# Machine-learning estimates (not calculations)

At the ML-r2SCAN level, copper gallium silicide (Cu6Ga5Si) (Cmmm, No. 65) shows a reflectivity at the dip wavelength of 69.8 %.
According to ML-r2SCAN, chromium germanide (Cr5Ge) (Amm2, No. 38) has an elastic stiffness constant C66 of 89.8 GPa.
At the ML-r2SCAN+U level, LiCu2BP2S8(SH)2 (P2_12_12_1, No. 19) shows a mean-field ordering temperature of 20.1 K.
According to ML-r2SCAN, Bi3InO (Imma) has an absorption cross section per unit volume of a small sphere in water from 400 to 700 nm of 12.7 μm²/μm³.